Machine-learning estimates, not calculations

At the ML-HSE06 level, a W atom occupying a Hf site next to a Cu atom at an interstitial site in Hf0.5Zr0.5O2 in hafnia's polar orthorhombic form, with Hf and Zr in alternate (001) planes (remark: shallow levels aren't counted) shows a thermodynamic charge transition level (-4/-5) from the valence band of 5.34 eV. According to estimated HSE06, Si on Ga's site next to interstitial Cu in β-Ga2O3 has a binding energy (attraction positive) for Si_Ga(+1) + Cu_i(+1) → Si_Ga–Cu_i(+2) of -0.27 eV. At the ML-HSE06 level, P on Ga's site next to Si on Ga's site in In0.5Ga0.5As, with In and Ga in alternate (001) planes (the real alloy is mostly random) shows a binding energy (positive if they attract) (between neutral defects) of 0.13 eV. According to ML-HSE06, O-site F with an adjacent O vacancy in charge state +3 in Sc2O3 (bixbyite) has an energy barrier for diffusion (excluding formation) of 1.03 eV. At the surrogate HSE06 level, a N_S substitution paired with Na at a Mo site in 2H-MoS2 [P63/mmc] shows an association energy for N_S(0) + Na_Mo(-1) + h⁺ → N_S–Na_Mo(0) of 1.05 eV. According to surrogate r2SCAN, migration of interstitial platinum in ZnS [F-43m] (zinc-blende, charge +2) has a hopping barrier for long-range diffusion of 1.03 eV. At the ML-predicted HSE06 level, the 1NN complex of one In atom in place of a host O atom with the Ga-on-Zn substitution in InGaZnO4 [P2/m] (an ordered alloy) shows a binding energy (positive if they attract) (Ga_Zn(+1) + In_O(+3) → Ga_Zn–In_O(+4)) of -1.1 eV. At the ML-predicted HSE06 level, the W_Ga substitutional defect next to substitutional Te on the As site in zinc-blende GaAs [F-43m] shows an association energy for Te_As(+1) + W_Ga(-1) → Te_As–W_Ga(0) of 0.72 eV.